Machine-learning estimates

Compound, Space group, Functional, Characteristic Debye temperature Θ [K]
Au8Pd6GaV6Sc3, Pm-3, ML-DFT-r2SCAN, 280
Rh3OGe2, Pmc21, ML-DFT-r2SCAN, 349
Nd3Ba2Te6, C2/m, ML-r2SCAN+rVV10, 186
YbPdAu, Pnma, ML-DFT-r2SCAN, 187
ZnRu2, Pnma, ML-DFT-r2SCAN, 429
In2AgSr2, C2/m, ML-DFT-r2SCAN, 183
Fe4As2GaGe, P-4m2, ML-DFT-r2SCAN, 373
Ti4InN2, Cmcm, ML-DFT-r2SCAN, 569
ordered Y4Sn2.5Ge0.5, I-4, ML-DFT-r2SCAN, 278
UDy3O6Cl3, P63/m, ML-DFT-r2SCAN, 334
Pt3CoIn36Ba4, P63/mmc, ML-DFT-r2SCAN, 167
NdRbO2, R-3m, ML-DFT-r2SCAN, 339
MgSi2, Fm-3m, ML-DFT-r2SCAN, 467
La4MnAl9As4Au, Cmcm, ML-DFT-r2SCAN, 351
Ga2Rh4CoY, P4/mmm, ML-DFT-r2SCAN, 366
AlRh3Cu4, P4/mmm, ML-DFT-r2SCAN, 366
Hg3ReZn4Sb6, P4/mmm, ML-DFT-r2SCAN, 172
Ga2Y2Sn, P4/mbm, ML-DFT-r2SCAN, 301
Zr21Si7Rh4Pb5, Pmm2, ML-DFT-r2SCAN, 340
CoHf3Se4O16, P-1, ML-r2SCAN+U, 331
BiTl3B4O12, R32, ML-DFT-r2SCAN, 331
P4SN6, Pnnm, ML-DFT-r2SCAN, 740
SrLaPt2Sb2, P63/mmc, ML-DFT-r2SCAN, 211
Fe3Ba3RbPoO10, C2/c, ML-DFT-r2SCAN, 312